According to ML-r2SCAN, the (11-20) surface of Ge5Sb2Te5 (space group P3m1) has a surface formation energy of 0.40 J/m^2.